Estimated by a model fitted to DFT

Crystal	Space group	System	Functional	Result
zinc-blende gallium(III) arsenide	-	arsenic–tantalum defect pair (As_Ga–Ta_Ga)	surrogate HSE06	E_bind for neutral pair from neutral constituents (positive if bound) 0.37 eV
alpha-quartz GeO2	P3121	Ca on Ge's site next to Sn on Ge's site	estimated HSE06	E_bind for (Ca_Ge-Sn_Ge)′ formed from Ca_Ge′ + Sn_Ge^× (positive if bound) 0.26 eV